Estimates, from a fitted model

For each compound: ML-estimated high-frequency dielectric constant; ML-estimated thermal conductivity [W/mK]; ML-estimated Debye temperature [kelvin]
MgSb$_2$Pb$_3$O$_9$ is 5.1, 1.8, 330
Sc$_{0.98}$Ho$_{0.02}$F$_3$ is 2.0, 7.9, 460
TbMnBr3 is 4.0, 0.9, 160
Lu2Zn4Se2S5 is 5.9, 2.2, 260
Pb$_{10}$Ge$_3$H$_4$O$_{18}$ is 4.5, 1.1, 200
CaZn$_2$Cl$_6$ is 2.8, 1.4, 200
europium orthotantalate is 4.4, 4.5, 400
Zn$_2$Ge is 18, 21, 320
gold monosulfide is 10, 4.1, 140
Cu$_2$ZnSnS$_{0.72}$Se$_{3.28}$ is 9, 2.3, 250
Ga$_{0.81}$Al$_{0.19}$P is 9, 28, 450
Y$_3$FeN$_4$ is 10, 5.9, 470
SrYGaO$_4$ is 3.7, 3.1, 470
KAlSe$_2$ is 4.1, 1.6, 190
Mg0.6Nb1.4Pb1.83O6.39 is 5.6, 1.2, 340
Al$_{0.9}$In$_{0.1}$N (No. 186) is 4.3, 19, 820